HfO2 [P21/c], Lu on Hf's site by ML-HSE06 (remark: further charges may be stable) → (+1/0) thermodynamic transition level above the valence band edge 0.28 eV
RhGeTe [No. 61], F substituting for Te by ML-DD-RSH-CAM (remark: further charges may be stable) → (+1/0) thermodynamic transition level above the valence band edge 0.36 eV
BaGeO$_3$ [No. 161], interstitial Ba by ML-HSE06 (remark: further charges may be stable) → (+1/0) thermodynamic transition level above the valence band edge 3.39 eV
Ca$_2$Pt$_3$O$_8$ [No. 166], F substituting for O by ML-HSE06 (remark: further charges may be stable) → (+1/0) thermodynamic transition level above the valence band edge 1.29 eV